Output of a DFT surrogate for real and hypothetical materials:

formula, symmetry, functional, conduction-band density-of-states effective mass [m0]
tetragonal lithium thallium magnesium iodide (LiTlMgI4), I-4, ML-r2SCAN+U+rVV10, 2.15
triclinic cobalt titanium oxide (CoTi3O7), P-1, ML-DFT-r2SCAN, 5.0
TeS7I2, Pnma, ML-r2SCAN+rVV10, 3.5
tetragonal Ga4SnSb2Se, I-42m, ML-r2SCAN+rVV10, 0.049